Q: What does ML-r2SCAN meta-GGA give for a (112)-oriented MgCoCr<sub>4</sub>O<sub>8</sub> surface (I-4m2)?
A: The γ<sub>surf</sub> is 1.9 J m-2.

Task: estimate the ML-r²SCAN+rVV10 result for the (110) surface of PrCr2Sb2RhS3 (P21/c).
Answer: γ<sub>surf</sub> 1.0 J m-2

Q: What does ML-r²SCAN+U give for a (310)-oriented FeV<sub>2</sub>O<sub>6</sub> surface (C2/m)?
A: The γ<sub>surf</sub> is 0.6 J m-2.

Task: estimate the ML-r2SCAN meta-GGA result for a (10-17)-oriented PbMg<sub>2</sub>O<sub>4</sub> surface (R3m).
Answer: γ<sub>surf</sub> 1.1 J m-2